a-Al2O3 with a Pb3Ir overlayer, with 7 interfacial O atoms per nm² / ML-r²SCAN (remark: a learned potential made the glass; this method failed a lab check) / effective work function 4.8 eV
YMnO4 in P21/c / ML-r2SCAN+U / me* 3 m_0
TeO3 in P-1 / ML-r2SCAN+rVV10 / bulk elastic modulus 68 GPa
MgSiO3 in C2/c, F-on-O substitution (F_O) / ML-HSE (remark: further charges may be stable) / (+/0) level relative to the valence band maximum 5.6 eV